Machine-learning estimates, not calculations

1. ZrGe2 (021) (Cmcm)/Co2MnSi (110) (Fm-3m) interface: surrogate r2SCAN+rVV10 work of separation 2.76 J/m²
2. Ni2Si (101) (Pnma)/Ru (0001) (P63/mmc) interface: surrogate r2SCAN+rVV10 work of separation 4.64 J/m²
3. R-3m Ti8C5(0001) on P63/mmc Ho(0001): surrogate r2SCAN+rVV10 work of separation 3.55 J/m²
4. SrRuO3 (100) (Pnma)/FeSi (110) (P213) interface: surrogate r2SCAN+rVV10 (remark: this method failed a lab check: work of separation) work of separation 2.27 J/m²